Estimated by a model fitted to DFT

diamond-cubic Ge (Fd-3m), nearest-neighbour pair of Cr at an interstitial site and Al substituting for Ge
functional: ML-HSE06
remark: shallow levels aren't counted
transition level for +1/0 relative to the VBM: 0.41 eV

silicon, Ga_Si-Mo_Si pair
functional: ML-predicted HSE06
binding energy (positive if they attract) (Ga_Si(-1) + Mo_Si(+2) → Ga_Si–Mo_Si(+1)): 1.29 eV

MgO, Pd on interstitial sites with charge +1, rock-salt
functional: ML-estimated r2SCAN
long-range migration barrier: 0.5 eV

zircon, ZrSiO4, Hf in place of one Si atom next to Y at a Zr site
functional: ML-estimated HSE06
remark: shallow levels aren't counted
+1/0 ionization level above the VBM: 0.15 eV

monoclinic HfO2, Al on Hf's site next to K on Hf's site
functional: ML-HSE06
binding energy of the -1 complex: 1.95 eV

crystalline InGaZnO4, with Ga and Zn ordered in rows, interstitially diffusing Te, q = 0
functional: surrogate r2SCAN
migration barrier: 0.66 eV

rutile TiO2 (P42/mnm), S_O-V_O complex
functional: estimated HSE06
complex binding energy, S_O(+6) + v_O(+2) → S_O–v_O(+8): 0.08 eV

α-Al2O3, nearest-neighbor pair of a Cr_i interstitial and substitutional C on the Al sublattice
functional: estimated HSE06
binding energy (positive if they attract) (C_Al(+1) + Cr_i(+3) → C_Al–Cr_i(+4)): 0.41 eV

GaN (P63mc), Mo in interstitial configuration carrying total charge +4, wurtzite
functional: estimated HSE06
activation energy for migration: 1.78 eV

zinc-blende GaSb (F-43m), Be on Ga's site next to Li on Ga's site
functional: ML-estimated HSE06
complex binding energy for total charge -3: -0.46 eV

β-Ga2O3, single F atom replacing O directly beside an interstitial Cl atom
functional: estimated HSE06
binding energy when E_F lies at the conduction band's bottom: 1.3 eV

wurtzite AlN (P63mc), B_Al-O_i complex
functional: ML-predicted HSE06
E_B (neutral): 0.98 eV

zinc-blende GaAs, P occupying one As site in the first coordination shell of the F_As substitutional defect
functional: ML-HSE06
remark: shallow levels aren't counted
energy of the 0/-2 transition above the valence band top: 1.29 eV

monoclinic ZrO2, nearest-neighbor pair of a carbon interstitial and lanthanum on the zirconium site
functional: ML-predicted HSE06
complex binding energy with E_F at the conduction band's bottom: -0.05 eV

diamond, interstitial Fe atom in the first coordination shell of Al on the C sublattice
functional: ML-predicted HSE06
binding energy at E_F = mid-gap: 1.72 eV

hafnon, HfSiO4, one Sc atom in place of a host Si atom as a nearest neighbour of one Sc atom in place of a host Si atom
functional: ML-estimated HSE06
remark: shallow levels aren't counted
-1/-2 thermodynamic level below the CBM: 5.91 eV

Hf0.5Zr0.5O2 in hafnia's polar orthorhombic form, with Hf and Zr in alternate (001) planes, single Ta atom replacing Hf with the Be interstitial as its nearest neighbour
functional: ML-HSE06
remark: shallow levels aren't counted
thermodynamic charge transition level (-1/-2) from the valence band: 5 eV

Ta, vacancy-mediated Cd_Ta (V_Ta partner), bcc
functional: estimated r2SCAN
kinetic barrier to long-range diffusion: 1.02 eV

wurtzite ZnO (P63mc), nearest-neighbor pair of substitutional Zn on the O sublattice and P at a Zn site
functional: ML-HSE06
complex binding energy for total charge +6: -1.83 eV

bixbyite In2O3 (Ia-3), single Na interstitial paired with a single Re atom replacing In at nearest-neighbour distance
functional: estimated HSE06
remark: shallow levels aren't counted
+5/+4 level, VBM-referenced: 1.04 eV

alpha-quartz GeO2 (P3121), Al-on-Ge substitution and As occupying one O site side by side
functional: surrogate HSE06
binding energy at E_F = the conduction band's bottom: -0.99 eV

CuAu-type InGaAs2, interstitial C beside a Ti_In substitution, an ordered alloy
functional: ML-predicted HSE06
binding energy for all-neutral constituents: 0.49 eV

bulk hexagonal BN, Ca_B-Mg_B pair
functional: ML-HSE06
energy released by the reaction Ca_B(-1) + Mg_B(-1) → Ca_B–Mg_B(-2): -0.39 eV

α-quartz SiO2 (P3221), single Ga atom replacing Si next to Cr at an interstitial site
functional: surrogate HSE06
binding energy for all-neutral constituents: 4.94 eV